# Learned estimates of DFT results for known or invented materials

At the ML-r2SCAN level, CrU2NiN [P-4m2] shows a maximum spin moment within an atomic sphere of 2.12 μ_B.